Estimated by a model fitted to DFT

Crystal  System  Functional  Result
alpha-Al2O3  first-neighbour pair formed by one Sn atom in place of a host Al atom and one Y atom in place of a host Al atom  ML-estimated HSE06  energy released by the reaction Sn_Al(+1) + Y_Al(0) → Sn_Al–Y_Al(+1) 0.12 eV
Hf0.5Zr0.5O2 in hafnia's polar orthorhombic form, with Hf and Zr in alternate (001) planes  Sr_Hf-V_Hf pair  estimated HSE06  stabilization energy of the pair in Sr_Hf(-2) + v_Hf(-4) → Sr_Hf–v_Hf(-6) -0.71 eV
polar orthorhombic HfO2  Ni on Hf's site next to Si on Hf's site  ML-HSE06  complex binding energy for total charge -2 0.58 eV
diamond  As-on-C substitution immediately neighbouring the Na interstitial  ML-HSE06  pair binding energy at total charge 0 1.62 eV